Estimated by a model fitted to DFT

At the ML-predicted hybrid DFT (HSE06) level, a nearest-neighbor C_Si–Ti_Si pair in 4H-SiC shows a binding energy (positive if they attract) (Fermi level at the valence band's top) of 0.07 eV.
At the ML-predicted hybrid DFT (HSE06) level, a nearest-neighbor W_Hf–Hf_i pair in ferroelectric orthorhombic HfO2 (remark: shallow levels aren't counted) shows a transition level above valence band (+3/+2) of 3.64 eV.